These calculated values have been blurred a little, so none is exact.

In this work, the segregation energy per defect for the Mo Σ5(210) grain boundary with substitutional S at the tight site at the approximate r2SCAN (VASP, on a learned potential's structure, cutoff ev: 450, mesh ang: 32, semicore: True) level is -2.23 eV.
At the approximate r2SCAN (VASP, on a learned potential's structure, mesh ang: 32) level, the segregation energy per defect for the Rh Σ11(113) GB with H segregated to interstitial site 1 in a 2× supercell is about 0.27 eV.
This section concerns a Σ = 7 (111) twist boundary in copper containing a monovacancy at its most spacious site, whose segregation energy per defect in approximate r2SCAN is -0.80 eV.
For the segregation energy per defect for a 3-fold supercell of the Cu Σ27(115) boundary doped interstitially with S at site 1, the approximate r2SCAN value is -0.63 eV.
Using approximate r2SCAN (Ansatz, on a learned potential's structure, mesh ang: 32), we find that the segregation energy per defect for the Ru (10-12) GB containing a vacancy at its loose site is -0.41 eV.
The approximate r2SCAN (Ansatz, on a learned potential's structure, mesh ang: 32) prediction for the segregation energy per defect of a Σ13(510) grain boundary in Mo with its roomy atom taken out and its tight atom taken out is -2.9 eV.
Based on approximate r2SCAN, the segregation energy per defect for a Σ27(552) molybdenum grain boundary with sulfur occupying interstice 1 is estimated at about -2.92 eV.
With the approximate r2SCAN (Ansatz, on a learned potential's structure, coarse mesh) functional, the segregation energy per defect for a (10-13) grain boundary in Ru with S in hole 1 works out to -0.8 eV.
Next is a Σ13(510) GB in Mo containing an interstitial C impurity in cavity 1, where approximate r2SCAN (Ansatz, on a learned potential's structure, grain ang: 16, mesh ang: 32, relaxed ang: 10) puts the segregation energy per defect at -1.98 eV.
According to approximate r2SCAN, the segregation energy per defect for a (20-21) grain boundary in Ru with S in hole 3 equals about -0.7 eV.
The segregation energy per defect obtained with approximate r2SCAN (Ansatz, on a learned potential's structure, mesh ang: 32) for a (10-12) grain boundary in Ru with C in hole 2 is -1.03 eV.
The approximate LDA (VASP) data give the segregation energy per defect for a Σ9(114) grain boundary in Co, second form, with F in hole 1 and F in hole 3 as about -1.72 eV.
Within the approximate r2SCAN approximation, the segregation energy per defect for a Σ11(113) grain boundary in Cu with C in hole 2 and S for its roomy atom, in a 4-fold cell takes the value -0.31 eV.
For a system consisting of a Σ5(210) grain boundary in Cu with C at interstitial site 1 (2-fold supercell), the approximate r2SCAN (VASP, on a learned potential's structure, coarse mesh) segregation energy per defect is about -1.36 eV.
Within approximate r2SCAN (VASP, on a learned potential's structure, grain ang: 15, mesh ang: 45, relaxed ang: 10), the segregation energy per defect for a (10-13) GB in Ru with C occupying interstitial site 1 and S substituting for Ru at the expanded site comes to -1.19 eV.
Using approximate r2SCAN (Ansatz, relaxing), we find that the segregation energy per defect for a Σ7(123) grain boundary in Rh with H in hole 1 and S in hole 3 and H for its roomy atom and P for its tight atom is about -1.1 eV.
For Mo Σ11(332) with O_i at GB site 1, we find the approximate r2SCAN segregation energy per defect to be about -2.3 eV.
For W Σ3(111) GB + C (interstitial, site 1), the segregation energy per defect at the approximate r2SCAN level of theory is -2.93 eV.
